{"formula": "Sr3YSn7Pd5", "sg": "I4/m", "xc": "ML-r2SCAN", "plasma frequency [eV]": 3.00}
{"formula": "K4WO5", "sg": "I4/m", "case": "potassium vacancy, under the most favorable growth conditions for the defect", "xc": "ML-r2SCAN with HSE06 band edges", "remark": "further charges may be stable", "formation energy with Fermi level in mid gap [eV]": 0.14}
{"formula": "junction between In0.9375Al0.0625As0.875Sb0.125 and In0.6875Al0.3125As, pseudomorphic on Al0.9375Ga0.0625Sb(001)", "xc": "ML-HSE06 + spin-orbit coupling", "remark": "this method failed a lab check", "hole barrier from the first layer into the second [eV]": 0.12}
{"formula": "(100)-oriented Mg3SiO4F2 norbergite surface", "xc": "ML-r2SCAN", "surface energy [J/m2]": 1.22}
{"formula": "amorphous Bi51Nb49 oxide", "xc": "ML-r2SCAN+rVV10", "remark": "a learned potential made the glass", "density [g/cm³]": 6.59}
{"formula": "Sr6Ru3Rh4Au", "sg": "P21/m", "xc": "ML-r2SCAN", "plasma frequency [eV]": 2.48}
{"formula": "melt-quenched amorphous silicon calcium oxide (Ca/(Si+Ca) = 0.26)", "xc": "ML-r2SCAN with HSE06's shift", "remark": "a learned potential made the glass; this method failed a lab check", "estimated Tauc gap [eV]": 6.71}
{"formula": "(110)-oriented Sr3CoO6 surface", "sg": "P2/m", "xc": "ML-r2SCAN+U+rVV10", "ionization energy [eV]": 4.54}
{"formula": "Si/Y0.9Zn0.1O1.45 interface", "xc": "ML-r2SCAN with hybrid band edges", "remark": "a learned potential made the glass; this method failed a lab check", "electron barrier [eV]": 1.48}
{"formula": "amorphous Si12Sb26S62", "xc": "an ML model of a learned potential", "density [g/cm³]": 3.13}
{"formula": "kesterite Cu2BeSnSe4", "case": "T = 300 K", "xc": "ML-r2SCAN+rVV10", "isotopically pure lattice thermal conductivity [W/(m K)]": 6.5}
{"formula": "tetragonal CsAuCl3(100) on cubic AlP(100)", "xc": "ML-r2SCAN+rVV10", "remark": "this method failed a lab check", "work of separation [J/m²]": 1.24}
{"formula": "BaSbO2At", "sg": "Cmcm", "xc": "ML-r2SCAN", "electronic permittivity by r2SCAN": 4.54}
{"formula": "SrInAs", "sg": "P3m1", "case": "aluminum substitutional on arsenic, under the most favorable growth conditions for the defect", "xc": "ML-r2SCAN with HSE06 band edges", "remark": "further charges may be stable", "formation energy with Fermi level in mid gap [eV]": 1.64}
{"formula": "CrHfMoO6", "sg": "P42nm", "xc": "ML-r2SCAN+U", "hole mass [m_e]": 2.98}
{"formula": "Zr3Mn9Rh2W", "sg": "P4/mmm", "xc": "ML-r2SCAN", "plasma frequency [eV]": 2.40}